At the ML-r²SCAN+rVV10 with HSE06 band edges level, the point defect Mn(Au) in K5AuP2 [No. 194] (remark: further charges may be stable) shows a (+1/0) CTL above the VBM of 0.6 eV.
According to ML-r²SCAN+rVV10 with HSE06 band edges, interstitial H in Cd4TeSe3 [R3m] (remark: further charges may be stable) has a (+1/0) CTL above the VBM of 0.9 eV.
According to ML-HSE06, the point defect Se(Sb) in Ca2AuSb [No. 225] (remark: further charges may be stable) has a (+1/0) CTL above the VBM of 0.3 eV.
According to ML-DD-RSH-CAM, the point defect V(Br) in C10H14Co2Br2N4Se2 [No. 14] (remark: further charges may be stable) has a (+1/0) CTL above the VBM of 3.2 eV.
At the ML-r²SCAN+rVV10 with HSE06 band edges level, Mn on Zn's site in Zn2TeSe [I-42d] (remark: further charges may be stable) shows a (+1/0) CTL above the VBM of 0.0 eV.
At the ML-HSE06 level, the point defect V(N) in Zr2ON2 [No. 139] (remark: further charges may be stable) shows a (+1/0) CTL above the VBM of 2.7 eV.
According to ML-r²SCAN+rVV10 with HSE06 band edges, the point defect Ge(Se) in GeP2Se2S2 [No. 166] (remark: further charges may be stable) has a (+1/0) CTL above the VBM of 0.4 eV.
At the ML-r²SCAN+rVV10 with HSE06 band edges level, the point defect Zr(Bi) in BaMg5Bi4 [No. 164] (remark: further charges may be stable) shows a (+1/0) CTL above the VBM of 0.1 eV.
At the ML-HSE06 level, the point defect H(i) in Cu2WO4 [No. 2] (remark: further charges may be stable) shows a (+1/0) CTL above the VBM of 1.2 eV.
At the ML-HSE06 level, the point defect Ge(i) in Ba2Ge [No. 62] (remark: further charges may be stable) shows a (+1/0) CTL above the VBM of 0.2 eV.
At the ML-HSE06 level, the point defect Cu(i) in BiCuS2 [No. 14] (remark: further charges may be stable) shows a (+1/0) CTL above the VBM of 1.3 eV.
At the ML-HSE06 level, the point defect N(O) in leiteite ZnAs2O4 (remark: further charges may be stable) shows a (+1/0) CTL above the VBM of 0.2 eV.
According to ML-DD-RSH-CAM, the point defect Fe(Ta) in Ag3TaSe4 [No. 215] (remark: further charges may be stable) has a (+1/0) CTL above the VBM of 0.0 eV.
According to ML-DD-RSH-CAM, In on Cd's site in MgCd2S3 [Imm2] (remark: further charges may be stable) has a (+1/0) CTL above the VBM of 3.5 eV.
According to ML-HSE06, the point defect Zn(Nb) in Sr2GaNbO6 [No. 87] (remark: further charges may be stable) has a (+1/0) CTL above the VBM of 0.7 eV.
At the ML-r²SCAN with HSE06 band edges level, interstitial O in Ba3OTe2 [Pnma] (remark: further charges may be stable) shows a (+1/0) CTL above the VBM of 0.3 eV.
At the ML-r²SCAN with HSE06 band edges level, the point defect Be(i) in Sm3BeAlO7 [No. 173] (remark: further charges may be stable; 4f levels left out) shows a (+1/0) CTL above the VBM of 4.9 eV.
At the ML-DD-RSH-CAM level, the point defect Ge(C) in H9C5NO [No. 8] (remark: further charges may be stable) shows a (+1/0) CTL above the VBM of 2.8 eV.
According to ML-DD-RSH-CAM, S vacancy in Bi2O2S [I4/mmm] (remark: further charges may be stable) has a (+1/0) CTL above the VBM of 1.5 eV.
According to ML-HSE06, the point defect In(Y) in Y2TiO5 [No. 62] (remark: further charges may be stable) has a (+1/0) CTL above the VBM of 0.7 eV.
At the ML-r²SCAN with HSE06 band edges level, interstitial O in ZnGe2O5 [Cmcm] (remark: further charges may be stable) shows a (+1/0) CTL above the VBM of 1.2 eV.
According to ML-r²SCAN with HSE06 band edges, the point defect Si(O) in MgAu2(SO4)4 [No. 43] (remark: further charges may be stable) has a (+1/0) CTL above the VBM of 2.1 eV.
At the ML-DD-RSH-CAM level, the point defect S(N) in Si3N4 [No. 159] (remark: further charges may be stable) shows a (+1/0) CTL above the VBM of 5.1 eV.
According to ML-r²SCAN with HSE06 band edges, interstitial H in K2TeO3 [P-3] (remark: further charges may be stable) has a (+1/0) CTL above the VBM of 3.0 eV.
According to ML-HSE06, Sb on Sn's site in Ba2Sn [Pnma] (remark: further charges may be stable) has a (+1/0) CTL above the VBM of 0.3 eV.
At the ML-HSE06 level, the point defect V(As) in Sr3Al2As4 [No. 15] (remark: further charges may be stable) shows a (+1/0) CTL above the VBM of 1.1 eV.
According to ML-r²SCAN with HSE06 band edges, the point defect Mg(Cu) in HoCuS2 [No. 62] (remark: further charges may be stable; 4f levels left out) has a (+1/0) CTL above the VBM of 2.6 eV.
According to ML-HSE06, the point defect V(Zn) in Na4ZnAs2 [No. 166] (remark: further charges may be stable) has a (+1/0) CTL above the VBM of 0.7 eV.
According to ML-DD-RSH-CAM, Nb on Zr's site in CaZrGeO5 [P-1] (remark: further charges may be stable) has a (+1/0) CTL above the VBM of 4.8 eV.
At the ML-r²SCAN+rVV10 with HSE06 band edges level, the point defect V(P) in MgTeAsP [No. 24] (remark: further charges may be stable) shows a (+1/0) CTL above the VBM of 0.6 eV.
According to ML-DD-RSH-CAM, Sn on In's site in Ag2In2Se3S [C2] (remark: further charges may be stable) has a (+1/0) CTL above the VBM of 1.5 eV.
According to ML-HSE06, the point defect Sb(Ge) in CdGeAs2 [No. 122] (remark: further charges may be stable) has a (+1/0) CTL above the VBM of 0.5 eV.